Bi7Ta3O18 in P1 was studied in ML-r²SCAN, where its conduction-band effective mass equals 1.21 m_e.

K2Co(SeO3)2 in C2 was studied in ML-r²SCAN+U+rVV10, where its conduction-band effective mass equals 7.7 m_e.

Within ML-r²SCAN+rVV10, C26H18Br4CuN4O2 in P-1 is found to have a conduction-band effective mass of 15.9 m_e.

Within ML-r²SCAN+rVV10, H22C21Cl2O9 in P1 is found to have a conduction-band effective mass of 12.6 m_e.

K7RbNb12Cl28O20 in Fmm2 was studied in ML-r²SCAN, where its conduction-band effective mass equals 4.7 m_e.

Within ML-r²SCAN+rVV10, Ag2Sr3Cl8 in C2/m is found to have a conduction-band effective mass of 0.48 m_e.

Within ML-r²SCAN+rVV10, Ba3GaS4Cl in Pnma is found to have a conduction-band effective mass of 0.76 m_e.

Within ML-r²SCAN, Mg3Al4O9 in R3 is found to have a conduction-band effective mass of 0.41 m_e.